Surrogate-model predictions

B2 TiRe(110) on top of fcc Ag(110)
functional: ML-r2SCAN+rVV10
ideal work of separation (W_sep): 2.9 J/m²

Ag(001)–MgCO3(10−14) (calcite type) interface
functional: ML-r2SCAN+rVV10
remark: this method failed a lab check: a work of adhesion's change between two substrates
separation work: 0.47 J/m²

tetragonal CuAl2(110) on top of tetragonal Nb4N5(100)
functional: ML-r2SCAN+rVV10
ideal work of separation (W_sep): 2.17 J/m²

I4/mcm Hf2Si(001) on Pnma ZrPtGe(001)
functional: ML-r2SCAN+rVV10
ideal work of separation (W_sep): 4.1 J/m²

cubic Co2MnSi(211) on top of anti-ThCr2Si2-type La2BiO2(103)
functional: ML-r2SCAN+rVV10
ideal work of separation (W_sep): 1.84 J/m²

Fm-3m TiC(100) on Pm-3n V3Si(100)
functional: ML-r2SCAN+rVV10
ideal work of separation (W_sep): 3.08 J/m²

tetragonal WSi2(110) on top of orthorhombic Pd2B(010)
functional: ML-r2SCAN+rVV10
ideal work of separation (W_sep): 3 J/m²

Fm-3m ThSe(100) on P4/mbm YB4(100)
functional: ML-r2SCAN+rVV10
ideal work of separation (W_sep): 1.92 J/m²

Cmcm SrSn(010) on P-6m2 WC(10-11)
functional: ML-r2SCAN+rVV10
ideal work of separation (W_sep): 1.49 J/m²

monoclinic Pt3Si(11-1) on top of L21 Co2FeAl(100)
functional: ML-r2SCAN+rVV10
ideal work of separation (W_sep): 3.9 J/m²

rhombohedral KPrS2(10-14) on top of stannite Cu2CdSnTe4(001)
functional: ML-r2SCAN+rVV10
ideal work of separation (W_sep): 0.55 J/m²

bcc Ta(110) on top of orthorhombic Nb3B4(101)
functional: ML-r2SCAN+rVV10
ideal work of separation (W_sep): 6.42 J/m²

rhombohedral MgPdF6(01-12) on top of orthorhombic AlGaN2(100) [wurtzite (11-20)]
functional: ML-r2SCAN+rVV10
ideal work of separation (W_sep): 2.5 J/m²

cubic YPt3(110) on top of orthorhombic FeSe2(010)
functional: ML-r2SCAN+rVV10
remark: this method failed a lab check: work of separation
ideal work of separation (W_sep): 2.29 J/m²

cubic AcH2(110) on top of C15 YNi2(110)
functional: ML-r2SCAN+rVV10
ideal work of separation (W_sep): 1.97 J/m²

trigonal Co2AlSi2(01-11) on top of cubic AlAs(110)
functional: ML-r2SCAN+rVV10
remark: this method failed a lab check: work of separation
ideal work of separation (W_sep): 1.82 J/m²